Estimates for ideal, clean interfaces

1. Fm-3m Ca(111) on P63/mmc BN(0001): ML-predicted r²SCAN+rVV10 (remark: this method failed a lab check: work of separation) work of separation 0.22 J/m²
2. film of Cu (100) on K2PtCl4 (201): ML-predicted r²SCAN+rVV10 (remark: this method failed a lab check: work of separation) work of separation 0.43 J/m²
3. P3112 V6C5(0001) on P6/mmm ThIr5(10-10): ML-predicted r²SCAN+rVV10 work of separation 4.78 J/m²
4. film of CuAu3 (111) on PdTe (0001): ML-predicted r²SCAN+rVV10 work of separation 1.92 J/m²
5. film of FeF2 (001) on Na2O (111): ML-predicted r²SCAN+rVV10 work of separation 1.43 J/m²
6. P6422 TaSi2(10-10) on Fd-3m YPt2(110): ML-predicted r²SCAN+rVV10 work of separation 3.72 J/m²
7. Tl(0001) on TiB(210) (FeB structure): ML-predicted r²SCAN+rVV10 (remark: this method has passed no lab check, and failed one on pairs that react) work of separation 1.68 J/m²
8. Pnma LaInO3(100) on Pnma LaRhO3(100): ML-predicted r²SCAN+rVV10 work of separation 3.12 J/m²
9. film of Ti (0001) on KH (100): ML-predicted r²SCAN+rVV10 (remark: this method failed a lab check: work of separation) work of separation 0.81 J/m²
10. film of NiB (010) on YPt3 (100): ML-predicted r²SCAN+rVV10 work of separation 4.54 J/m²
11. film of Sb2S3 (100) on SnTe (110): ML-predicted r²SCAN+rVV10 work of separation 0.28 J/m²
12. film of MoC (10-10) on InGaSb2 (001) [zincblende (100)]: ML-predicted r²SCAN+rVV10 (remark: this method failed a lab check: work of separation) work of separation 1.75 J/m²
13. film of FeNi (101) on Ti3Al (0001): ML-predicted r²SCAN+rVV10 work of separation 4.36 J/m²
14. film of Ba2PbO4 (001) on CsH (100): ML-predicted r²SCAN+rVV10 work of separation 0.77 J/m²
15. Fm-3m YH2(111) on Pm-3m YbHg(110): ML-predicted r²SCAN+rVV10 work of separation 1.51 J/m²
16. P-3m1 Ag2F(10-10) on R-3m NaScO2(10-14): ML-predicted r²SCAN+rVV10 (remark: this method failed a lab check: work of separation) work of separation 0.94 J/m²